Surrogate-model predictions

## Fm-3m NdN(100) on top of I4_1/amd CaCrO4(110)
estimated r2SCAN+rVV10 results
W_sep: 1.2 J/m2

## P4_2/nmc HgI2(001) on top of F-43m YNiBi(100)
estimated r2SCAN+rVV10 results
W_sep: 1.3 J/m2

## Pm-3m ScAl3(100) on P-3m1 Mg3Sb2(10-11)
estimated r2SCAN+rVV10 results
remark: this method failed a lab check: work of separation
W_sep: 0.9 J/m2

## Pm-3m HfRu(100) on top of P6_3/mmc Hf2S(10-12)
estimated r2SCAN+rVV10 results
W_sep: 5 J/m2

## Fm-3m SnTe(100) on top of P4_32_12 ZnP2(001)
estimated r2SCAN+rVV10 results
W_sep: 0.5 J/m2

## P-3m1 TiTe2(0001) on top of P-6m2 WC(11-20)
estimated r2SCAN+rVV10 results
W_sep: 1.2 J/m2

## P6_3/mmc Tc(0001) on top of Pm-3m Ni3Ge(100)
estimated r2SCAN+rVV10 results
W_sep: 5.3 J/m2

## P-6m2 NbN(10-10) on P-3m1 TiS2(0001)
estimated r2SCAN+rVV10 results
remark: this method failed a lab check: work of separation
W_sep: 0.5 J/m2

## I4/mmm NbPd3(001) on R-3m Sb(0001)
estimated r2SCAN+rVV10 results
W_sep: 1.8 J/m2

## F-43m InP(110) on top of Pnma LaInO3(100)
estimated r2SCAN+rVV10 results
W_sep: 1.3 J/m2

## P4/mmm FePt(001) on top of Pnma Ni2Si(101)
estimated r2SCAN+rVV10 results
W_sep: 4.4 J/m2